Crystal, Space group, Case, Theory, Remark, Result
La₆Cu₅(101̄1) surface, #163, -, ML-r2SCAN, -, surface energy σ 0.88 J m-2
TlZnRhF₆, #163, -, ML-r2SCAN, -, hole mass 6.2 m0
"glassy silicon aluminum yttrium oxide (Al/(Si+Al+Y) = 0.26, Y/(Si+Al+Y) = 0.14)", -, -, an ML model of a learned potential, -, dens. 2.74 g/cm^3
"melt-quenched amorphous Ni-Au-Ta (28 at.% Au and 8 at.% Ta, balance Ni)", -, -, ML-r2SCAN, a learned potential made the glass; the modulus is about 15% above a fully relaxed glass's, modulus of elasticity in tension 98 GPa
"Al₀.₈₁₂₅In₀.₁₈₇₅As/AlP, coherently strained to (110)-oriented GaAs", -, -, ML-HSE06+SOC, this method failed a lab check, conduction-band offset (second layer minus the first layer) -0.29 eV
"glassy SiSrON (23.8 at.% Si, 18.7 at.% Sr, 40.3 at.% O and 17.3 at.% N)", -, -, ML-r2SCAN, a learned potential made the glass, estimated bandgap with tail states 3.11 eV
orthorhombic Ge₂ON₂ (100)/AlB2-type YSi₂ (112̄0), -, -, ML-r²SCAN+rVV10, this method failed a lab check, ideal work of separation 2.58 J m-2
Sb₂SeS₂(311̄) surface, #11, -, ML-r²SCAN+rVV10, -, surface energy σ 0.23 J m-2
BL BiSe₃, -, -, ML-r²SCAN+rVV10, this method failed a lab check, W_sep 0.335 J m-2
AgMg(110) on LiAlO2(100) (γ-LiAlO2 structure), -, -, ML-r²SCAN+rVV10 with HSE06 band edges, -, electron barrier height 1.75 eV
Fm-3m Au(100) on P4/nmm BaHCl(001), -, -, ML-r²SCAN+rVV10 with HSE06 band edges, this method failed a lab check, electron barrier height 2.48 eV
Ca2BeAsP, P2/m, -, ML-HSE06, -, estimated E_gap 1.10 eV
Cd₂Ga₂S₅, #5, -, ML-r²SCAN+rVV10, -, B0 44.3 GPa
K8OsO6, R-3, -, ML-r²SCAN+rVV10, -, E_form -1.34 eV per atom
Sr₂Ti₂O₅, #131, "oxygen–strontium anti-site defect pair, charge: 0", ML-r2SCAN, -, formation energy of a pair of neighbouring anti-site defects 6.50 eV
RbLuS2, P-1, -, ML-r²SCAN+rVV10, -, hole mass 0.95 m0
Li5InO4, Pmmn, "(011) surface, from the bulk band edges", ML-r2SCAN, -, valence band maximum below the vacuum level 5.15 eV
amorphous HfO₂/crystalline WTaC₂ interface, -, -, ML-r2SCAN, a learned potential made the glass, work of separation W_sep without relaxation 1.82 J m-2
Ca₂SnO₄, #55, O self-interstitial, ML-HSE06, further charges may be stable, (+/0) donor level above the valence band 0.97 eV
"melt-quenched amorphous W-Ir-Fe (28 at.% Ir and 25 at.% Fe, balance W)", -, -, ML-r2SCAN, a learned potential made the glass; the modulus is about 15% above a fully relaxed glass's, modulus of elasticity in tension 197 GPa
Tl₂Mo₄O₁₃, #2, -, ML-DD-r²SCANH with spin-orbit coupling, -, estimated E_gap 3.69 eV
"Ga₀.₁₂₅In₀.₈₇₅As/Al₀.₈₁₂₅In₀.₁₈₇₅Sb, coherently strained to (110)-oriented GaSb", -, -, ML-HSE06+SOC, this method failed a lab check, valence-band offset (first layer minus the second layer) -0.36 eV
Na₂HgSnSe₄, #82, -, ML-r²SCAN and r²SCAN+rVV10, -, static εr 9.8
Cs₃ScSb₂, #72, -, ML-r²SCAN+rVV10, -, hole mass 0.69 m0
Ni4MnRe2As4TeO26, P3, (10-10) surface, ML-r2SCAN, -, valence band maximum below the vacuum level 7.41 eV
CoNbF6, P21/c, -, ML-r²SCAN+U, -, hole mass 13.0 m0
HfO₂, #14, "Y replacing Hf, in the growth limit that most favours this defect", ML-r²SCAN with HSE06 band edges, further charges may be stable, defect formation energy with EF halfway between the VBM and CBM -0.04 eV
glassy hafnium boron strontium oxide (Hf₀.₈₅B₀.₁₂Sr₀.₀₃O₁.₉₁), -, -, ML-r2SCAN, a learned potential made the glass, static dielectric constant ε0 17.2
Rb₃LiZn₂Mo₄O₁₆, #122, -, ML-r2SCAN, -, E_form -2.15 eV per atom
Zr, #194, dilute Al dopant, ML-r2SCAN, -, ΔH_sol (elemental solute reference) -0.83 eV
Nb (110)/1L-PtTe₂ junction, -, -, ML-r²SCAN+rVV10 with HSE06 band edges, this method failed a lab check, electron barrier height 1.03 eV
InSn₅, #2, -, ML-r2SCAN, -, unscreened plasma frequency 8.48 eV